Predictions of a model fitted to DFT for materials that may not exist:

ML-DFT-HSE06 predicts that Cs7Ac2LaF16 [No. 14] has an estimated VBM–CBM gap of 7.66 eV.
ML-DFT-HSE06 predicts that Tb3Cu3Sb4 [I-43d] (remark: 4f levels left out) has an estimated VBM–CBM gap of 0.62 eV.
ML-DFT-HSE06 gives Ho2GaSe [No. 6] (remark: 4f levels left out) an estimated VBM–CBM gap of 0.00 eV.
ML-DFT-HSE06 gives K4PdAuAs2 [No. 12] an estimated VBM–CBM gap of 0.23 eV.
ML-DFT-HSE06 predicts that Na3SmMn3O3(PO4)3 [No. 176] (remark: 4f levels left out) has an estimated VBM–CBM gap of 3.00 eV.
ML-DFT-HSE06 gives V2Cr6Hg3Pd3 [No. 12] an estimated VBM–CBM gap of 0.00 eV.
ML-DFT-HSE06 predicts that Ba2BiGeS5 [No. 36] has an estimated VBM–CBM gap of 0.00 eV.
ML-DFT-HSE06 predicts that ordered Cs0.625K0.375Cl [No. 166] has an estimated VBM–CBM gap of 6.27 eV.
ML-DFT-HSE06 predicts that NdSmAl2O6 [No. 155] (remark: 4f levels left out) has an estimated VBM–CBM gap of 6.01 eV.
ML-DFT-HSE06 predicts that Zr7In6Cu8Ru7Rh12 [No. 25] has an estimated VBM–CBM gap of 0.00 eV.
ML-DFT-HSE06 predicts that Si3H4Se3N4O8 [No. 10] has an estimated VBM–CBM gap of 4.29 eV.
ML-DFT-HSE06 gives Sr23HgSn8O40 [No. 75] an estimated VBM–CBM gap of 3.39 eV.
ML-DFT-HSE06 predicts that Mg2InO4 [No. 227] has an estimated VBM–CBM gap of 0.00 eV.
ML-DFT-HSE06 gives RbMoO2F3 [Imma] an estimated VBM–CBM gap of 5.12 eV.
ML-DFT-HSE06 gives RuGeS4 [No. 65] an estimated VBM–CBM gap of 0.86 eV.
ML-DFT-HSE06 gives Li2AlB5O10 [P21/c] an estimated VBM–CBM gap of 7.56 eV.
ML-DD-r²SCANH with spin-orbit coupling predicts that Ag3NbTe4 [P-43m] has an estimated VBM–CBM gap of 1.74 eV.
ML-DFT-HSE06 gives CaGa2O4 [Pbca] an estimated VBM–CBM gap of 4.82 eV.
ML-DFT-HSE06 gives Ba3Ge2P4 [No. 15] an estimated VBM–CBM gap of 1.19 eV.
ML-DFT-HSE06 predicts that ordered Zr0.25Ti0.75O2 [No. 29] has an estimated VBM–CBM gap of 4.25 eV.
ML-DFT-HSE06 gives NaSrLiCa2F9 [No. 74] an estimated VBM–CBM gap of 0.17 eV.
ML-DFT-HSE06 predicts that Ba15FeO16 [No. 229] has an estimated VBM–CBM gap of 2.44 eV.
ML-DFT-HSE06 predicts that Zn16CrHf7O32 [No. 12] has an estimated VBM–CBM gap of 2.87 eV.
ML-DFT-HSE06 gives Ag2ZrS3 [No. 9] an estimated VBM–CBM gap of 1.78 eV.
ML-DFT-HSE06 predicts that Na3WO4Cl [No. 129] has an estimated VBM–CBM gap of 6.21 eV.
ML-DFT-HSE06 predicts that AcCoB5O10 [P21/c] has an estimated VBM–CBM gap of 5.05 eV.
ML-DFT-HSE06 gives Ca3La11Mg12Mn2O42 [Pnma] an estimated VBM–CBM gap of 0.55 eV.
ML-DFT-HSE06 gives Li2MnSi4O10 [No. 2] an estimated VBM–CBM gap of 4.48 eV.
ML-DFT-HSE06 predicts that Na4OBr2 [No. 139] has an estimated VBM–CBM gap of 3.49 eV.
ML-DFT-HSE06 gives Y3Si6NiRh12 [No. 191] an estimated VBM–CBM gap of 0.00 eV.
ML-DD-RSH-CAM with spin-orbit coupling gives Zn2BeO3 [No. 44] an estimated VBM–CBM gap of 5.19 eV.
ML-DFT-HSE06 predicts that Ta(SO4)2·2H2O [No. 14] has an estimated VBM–CBM gap of 4.00 eV.